AgCs2NbSe4 in #70 was studied in ML-r2SCAN+rVV10, where its transverse speed of sound equals 1.2 km s⁻¹.
Au5Sn3 in #63 was studied in ML-DFT (r2SCAN), where its resistivity scaling figure of merit ρλ for the best axis equals 14 ×10⁻¹⁶ Ω m².
C18H33Ta3O5 in #1 was studied in ML-r2SCAN + SOC, where its band gap E_g including spin-orbit coupling (r2SCAN) equals 3.0 eV.
CsHf4N5 in #166 was studied in ML-DFT (r2SCAN), where its net magnetization equals 0.00 Bohr magnetons per atom.
C9H14CdN3NaO10 in #2 was studied in ML-r2SCAN+rVV10, where its estimated minimum direct band gap equals 4.6 eV.
Within ML-DFT (r2SCAN), Pt3Sc2Si4Sn in #115 is found to have a reflectivity (650 nm) of 52 %.
Within ML-DFT (r2SCAN), Ge2OSr2Y2 in #139 is found to have a v_F,rms of 3.7 ×10⁵ m/s.
Cs4K2SSe7Ta2 in #8 was studied in ML-r2SCAN + SOC, where its linear spin-splitting coefficient for holes equals 0.077 eV Å.